To the reader: each result here is what a machine-learned model estimates the named functional would give, not a calculation or measurement. Some random noise has been added.

With ML-predicted r2SCAN+rVV10, the relaxed work of separation for Pt(111) in contact with Ta₃N₅(110) across an interface containing B at a coverage of 0.88 ML (remark: this method failed its lab check) is about 2.6 J m-2.
ML-predicted r2SCAN predicts the work of separation (relaxed separated slabs minus the joined interface, per unit area, with the impurity on its preferred side) for an interface holding 11.8 F atoms per square nanometre between Al₃Sc(111) and Al-terminated V₂AlC(0001) (remark: not checked against measurements) to be 0.56 J m-2.
Note on the Li_i–Mn_i pair in zinc-blende SiGe (compositionally ordered alloy): binding energy (positive if they attract) (between neutral defects) with ML-predicted HSE06 is 0.9 eV.
With ML-predicted r2SCAN, the interface segregation energy for Ga on Si(100) with interstitial Na at the interface (remark: an idealized interface) is -2.23 eV.
Applied to Y on Si's site next to interstitial Zr in zinc-blende SiGe (F-43m, an ordered alloy), ML-predicted HSE06 gives the E_b for neutral defects (isolated defects minus complex) as 2.3 eV.
If you need the interfacial work of separation (both surfaces relaxed, impurity retained by the one that binds it more strongly) for an interface holding B at 3/4 monolayer coverage between Al₃Sc(111) and Al-terminated Ta₂AlC(0001) (remark: not checked against measurements), ML-predicted r2SCAN gives 2.1 J m-2.
The predicted segregation energy per atom (most stable interface position minus a position inside the semiconductor) for the Cr (bcc)/SiGe(110) interface with Sb substituting for Si (remark: an idealized interface), using ML-predicted r2SCAN, is about -1.1 eV.
[ML-predicted HSE06] The association energy for neutral defects (isolated defects minus complex) for the complex formed by a calcium monovacancy and copper at an interstitial site in cubic CaF2 is 8.76 eV.
For a tin-on-zirconium substitution paired with an interstitial vanadium atom in baddeleyite (ZrO$_{2}$), the ML-predicted HSE06 pair binding energy for neutral defects (energy released on pairing) is 1.53 eV.
The table lists the ML-predicted r2SCAN+rVV10 relaxed separation work (lower of the values for leaving the impurity on the film or on the substrate) for YTaO₄(010) covered first with P at a coverage of 1/3 ML and then with Ta(110) (remark: this method failed a lab check: a work of adhesion's change between two substrates) as 0.8 J m-2.
Our ML-predicted r2SCAN estimate of the energy of segregation (dopant at the optimal interface site minus dopant in the semiconductor) for the Nb interstitial at the Ge(111) face beneath a layer of NbO (remark: an idealized interface) is about -4.14 eV.
Property: work of separation (relaxed, with the impurity staying on whichever surface gives the lower energy); system: Nb(110) on polar orthorhombic hafnia-type ZrO₂(100) with N at a coverage of 1/3 ML between them (remark: not checked against measurements); ML-predicted r2SCAN value: 2.03 J m-2.
The predicted E$_{b}$ (neutral defects, energy released on pairing) for the (Ru$_{\mathrm{i}}$–Sc$_{\mathrm{i}}$) defect complex in cubic C (Fd-3m), using ML-predicted HSE06, is 5.0 eV.
For the Ta₅Si₃/SiGe(100) heterointerface hosting Mg at a site normally held by Si (remark: an idealized interface), the ML-predicted r2SCAN bulk-to-interface transfer energy (dopant energy at the best interface site minus that in the semiconductor) is about -2.3 eV.
[ML-predicted r2SCAN+rVV10] The work of separation for CuAu(101) deposited over B at 0.54 monolayer coverage on Ta₂Si(112) (remark: this method has passed no lab check, and failed one on pairs that react) is about 2.7 J m-2.
The ML-predicted HSE06 value of the binding energy (positive if they attract) (between neutral defects) for Nb on Si's site next to interstitial Cr in diamond cubic Si (Fd-3m) is 1.53 eV.
According to ML-predicted r2SCAN, the bulk-to-interface transfer energy (dopant energy at the best interface site minus that in the semiconductor) for Zn on the Si sublattice at the boundary between Si(110) and a film of HfGe₂ (C49) (remark: an idealized interface) equals -1.9 eV.
